{"formula": "ZnV2O6", "sg": "#148", "xc": "ML-r2SCAN", "remark": "without LO-TO splitting", "top zone-centre optical mode [cm^-1]": 916}
{"formula": "ZrTi15O32", "sg": "#115", "case": "pair of O_Ti and Ti_O antisite defects, charge: 0", "xc": "ML-r2SCAN", "formation energy of a close antisite pair [eV]": 7.8}